Estimated by a model fitted to DFT

ML-estimated r2SCAN+rVV10 gives P63/mmc Er(0001) on I41/amd Mo2N(001) a work of separation of 3.53 J/m².